Machine-learning estimates, not calculations

Q: What does ML-r²SCAN+rVV10 give for the orthorhombic Nb$_3$B$_4$(101)/GaSe(0001) [P6$_3$/mmc] interface (remark: this method failed a lab check: work of separation)?
A: The ideal work of separation is 1 J m-2.

Q: What does ML-r²SCAN+rVV10 give for the hexagonal Nb$_3$S$_4$(10-10)/β-Ta$_2$N(10-10) interface?
A: The ideal work of separation is 2.09 J m-2.

Task: estimate the ML-r²SCAN+rVV10 result for Pm-3m TiTc(100) on Pm-3m CuAu3(110).
Answer: ideal work of separation 3.86 J m-2

Q: What does ML-r²SCAN+rVV10 give for the cubic Ge(100)/defect chalcopyrite ZnAl$_2$Te$_4$(100) interface?
A: The ideal work of separation is 0.94 J m-2.

Q: What does ML-r²SCAN+rVV10 give for the orthorhombic Sr$_2$PdO$_3$(001)/trigonal MgI$_2$(01-11) interface?
A: The ideal work of separation is 0.56 J m-2.

Q: What does ML-r²SCAN+rVV10 give for Pnma GdScO3(110) on P42/m La2Pd2O5(110)?
A: The ideal work of separation is 1.71 J m-2.

Task: estimate the ML-r²SCAN+rVV10 result for the bcc Mo(100)/cubic ZrMo$_2$(111) interface.
Answer: ideal work of separation 5.19 J m-2

Task: estimate the ML-r²SCAN+rVV10 result for the rock-salt ThP(100)/trigonal MgI$_2$(0001) interface (remark: this method failed a lab check: work of separation).
Answer: ideal work of separation 0.28 J m-2

Q: What does ML-r²SCAN+rVV10 give for P-3m1 MgO2H2(0001) on Pnma GeS(100)?
A: The ideal work of separation is 0.29 J m-2.

Q: What does ML-r²SCAN+rVV10 give for the trigonal MgBr$_2$(0001)/rhombohedral ScCl$_3$(0001) interface?
A: The ideal work of separation is 0.21 J m-2.

Task: estimate the ML-r²SCAN+rVV10 result for the α-MoGe$_2$(100)/hexagonal AlB$_2$(10-11) interface.
Answer: ideal work of separation 2.02 J m-2

Task: estimate the ML-r²SCAN+rVV10 result for the L12 NbRh$_3$(110)/rhombohedral PrAlO$_3$(10-14) interface (remark: this method failed a lab check: work of separation).
Answer: ideal work of separation 2.05 J m-2

Q: What does ML-r²SCAN+rVV10 give for the tetragonal InGaAs$_2$(100) [zincblende (110)]/cubic CuI(110) interface?
A: The ideal work of separation is 0.9 J m-2.

Q: What does ML-r²SCAN+rVV10 give for the delafossite PtCoO$_2$(0001)/tetragonal W$_5$Si$_3$(110) interface?
A: The ideal work of separation is 6.56 J m-2.

Q: What does ML-r²SCAN+rVV10 give for the fcc Pd(110)/bcc Mo(100) interface?
A: The ideal work of separation is 5.22 J m-2.

Task: estimate the ML-r²SCAN+rVV10 result for the cubic SiC$_2$N$_4$(111)/cubic HfO$_2$(111) interface.
Answer: ideal work of separation 1.27 J m-2

Task: estimate the ML-r²SCAN+rVV10 result for P63/mmc TaS2(0001) on R-3m RbDyO2(10-11) (remark: this method failed a lab check: work of separation).
Answer: ideal work of separation 0.47 J m-2

Task: estimate the ML-r²SCAN+rVV10 result for the tetragonal Pd$_4$S(100)/monoclinic Pd$_7$Se$_2$(10-1) interface.
Answer: ideal work of separation 2.92 J m-2

Task: estimate the ML-r²SCAN+rVV10 result for Immm V3B4(001) on Fd-3m Si(110) (remark: this method failed a lab check: work of separation).
Answer: ideal work of separation 4.03 J m-2

Q: What does ML-r²SCAN+rVV10 give for Sb(0001) bonded to Ta$_2$Si(112) (remark: this method has passed no lab check, and failed one on pairs that react)?
A: The ideal work of separation is 1.58 J m-2.

Q: What does ML-r²SCAN+rVV10 give for the MAX-phase Zr$_2$InN(10-10)/cubic Cu$_3$Au(110) interface?
A: The ideal work of separation is 1.97 J m-2.

Task: estimate the ML-r²SCAN+rVV10 result for the rhombohedral ZnTiO$_3$(0001)/monoclinic ZnSiO$_3$(100) interface.
Answer: ideal work of separation 1.92 J m-2

Task: estimate the ML-r²SCAN+rVV10 result for the hexagonal NbB$_2$(11-20)/tetragonal Hf$_3$Te$_2$(001) interface.
Answer: ideal work of separation 0.76 J m-2

Q: What does ML-r²SCAN+rVV10 give for P63/mmc Ru(10-11) on Pm-3n Nb3Ge(100)?
A: The ideal work of separation is 5.09 J m-2.